Estimated by a model fitted to DFT

Formula & Functional & Remark & Ideal work of separation [J m⁻²] \\
\hline
VB2(10-12) [P6/mmm] on an Ag(110) [Fm-3m] substrate & ML-predicted r2SCAN+rVV10 & - & 2.6 \\
Li(110) on ZrN(110) (rock salt structure) & ML-predicted r2SCAN+rVV10 & this method has passed no lab check, and failed one on pairs that react & 2.3 \\
Ta2AlC(0001) [P6_3/mmc] on a CaZn2As2(0001) [P-3m1] substrate & ML-predicted r2SCAN+rVV10 & this method failed a lab check: work of separation & 2.7 \\
Nb2AlC(10-10) [P6_3/mmc] on a NbIr3(110) [Pm-3m] substrate & ML-predicted r2SCAN+rVV10 & - & 3.4 \\
Ba2Nb5O9(001) [P4/mmm] on a V3B4(110) [Immm] substrate & ML-predicted r2SCAN+rVV10 & - & 1.9 \\
TiAl(101)/SnO2(101) stack & ML-predicted r2SCAN+rVV10 & this method failed a lab check: a work of adhesion's change between two substrates & 4.6 \\
Nb3Ge(100) [Pm-3n] on a ZrSi(010) [Cmcm] substrate & ML-predicted r2SCAN+rVV10 & - & 3.9 \\
Fe2B(211) [I4/mcm] on a Sn2S3(001) [Pnma] substrate & ML-predicted r2SCAN+rVV10 & this method failed a lab check: work of separation & 1.4 \\
Ag(100) [Fm-3m] on an YCu5(0001) [P6/mmm] substrate & ML-predicted r2SCAN+rVV10 & - & 2.5 \\
MnPt(110) [P4/mmm] on a Pr2O2Te(101) [I4/mmm] substrate & ML-predicted r2SCAN+rVV10 & this method failed a lab check: work of separation & 1.2 \\
NaErS2(10-14) [R-3m] on a BaO(100) [Fm-3m] substrate & ML-predicted r2SCAN+rVV10 & - & 1 \\
TaB(111) [Cmcm] on a SrZrO3(100) [Pm-3m] substrate & ML-predicted r2SCAN+rVV10 & this method failed a lab check: work of separation & 1.7 \\
Sn(110) [I4_1/amd] on a NaCl(100) [Fm-3m] substrate & ML-predicted r2SCAN+rVV10 & this method failed a lab check: work of separation & 0.2 \\
Zn2SnO4(100) [Imma] [spinel (110)] on a ZrS3(001) [P2_1/m] substrate & ML-predicted r2SCAN+rVV10 & - & 0.5 \\
MnPd(001) [P4/mmm] on a BeO(11-20) [P6_3mc] substrate & ML-predicted r2SCAN+rVV10 & this method failed a lab check: work of separation & 1.1 \\
W(100) [Im-3m] on an Ag2GeO3(001) [P2_12_12_1] substrate & ML-predicted r2SCAN+rVV10 & this method failed a lab check: work of separation & 3.3 \\